Compound & Space group & Method & Result \\
\hline
lithium nitridotungstate & P42/nmc & ML-DFT (r2SCAN) & Debye temperature of the mean phonon frequency 847 K \\
N20H20S4Mg & I-4 & ML-hybrid DFT (HSE06) & estimated least direct gap 5.6 eV \\
V10H10Cl6N2O2W & P-1 & ML-r²SCAN shifted to the HSE06 gap+SOC & onset of direct absorption at 1 per μm 2.2 eV \\
SrCo3Ge2 & P6/mmm & ML-DFT (r2SCAN) & permittivity at 633 nm (ε1) -2 \\